A fitted model's guesses for known or invented materials.

SiPt₆In [P4/mmm]
functional: ML-DFT (r2SCAN)
shear modulus: 72 GPa

ordered Hg₀.₂₅Zn₀.₇₅Te [P-4m2]
functional: ML-r2SCAN+rVV10
shear modulus: 21 GPa

Cu2Mo2Te3I2 [C2]
functional: ML-r2SCAN+rVV10
shear modulus: 16 GPa

La₂Fe₃MnGe₄ [C222]
functional: ML-DFT (PBEsol)
shear modulus: 65 GPa

V4PSb2 [I4/mcm]
functional: ML-DFT (PBEsol)
shear modulus: 83 GPa

PrGe₂O₄P [P4/mmm]
functional: ML-r2SCAN+rVV10
shear modulus: 48 GPa

La3NbZn2Pd11Au3 [Pm]
functional: ML-DFT (r2SCAN)
shear modulus: 42 GPa

Zn₂SiS₄ [I-42m]
functional: ML-DFT (r2SCAN)
shear modulus: 28 GPa

PbIn₂O₅ [Pnma]
functional: ML-DFT (r2SCAN)
shear modulus: 57 GPa

NbNiAs4 [P2/m]
functional: ML-DFT (r2SCAN)
shear modulus: 72 GPa

Ba₃SrMg₃ [P2]
functional: ML-DFT (r2SCAN)
shear modulus: 7 GPa

BAlAsP [Pmm2]
functional: ML-r2SCAN+rVV10
shear modulus: 81 GPa